Estimates, from a fitted model

# ML-estimated phononic thermal conductivity [W/(m K)]; ML-estimated bulk modulus [GPa]; ML-estimated volume per atom [Å³]; ML-estimated formation enthalpy [eV/atom]; ML-estimated rigidity modulus [GPa]
CrTe0.1Sb0.9 | 3.29 78 20 -0.11 49
RbCrO2 | 10.7 129 13.1 -2.09 68
BaMn2As0.3P1.7 | 3.56 54 21 -0.92 37
KP2 | 0.92 17.8 27 -0.47 9
Pd0.95Pt0.05Se2 | 4.50 43.2 21 -0.29 22
V5GdTe2 | 7.0 98 18.0 -0.52 51
TaCoC | 26.5 300 10.8 -0.44 150
NaBaAs | 1.40 33.7 30 -0.99 21
AlPd2C (space group Fm-3m) | 4.43 168 12.3 -0.33 53
In2Sn2Te5 | 0.62 32.0 32 -0.33 16
KSrSb | 1.21 25.3 38 -0.90 15
Sr0.9306Eu0.0094Sb12.08Fe4 | 1.73 88 23 -0.19 52
Pb0.39Sn0.61S | 0.69 39.8 25 -0.53 22
CuGaSLi | 2.23 60 15.9 -0.68 35
Re0.99Ir0.01Al2 | 9.8 183 14.4 -0.40 120
MnSi2 | 11.6 152 12.2 -0.28 120
Eu2In2P3 | 2.29 56 25 -0.95 32
GdY3SnTe7 | 0.92 50.0 31 -1.36 27
SnGe2Te4 | 0.73 29.6 30 -0.20 13
YCrSb3 | 2.41 79 24 -0.56 32
Mn2SnBi2 | 1.59 39.3 25 -0.07 21
CrGeBi3Te7 | 0.59 38.1 30 -0.22 20
Fe3Si0.9P0.1 | 5.6 166 11.4 -0.24 79
SrCd2Bi2 | 1.10 38.8 31 -0.42 15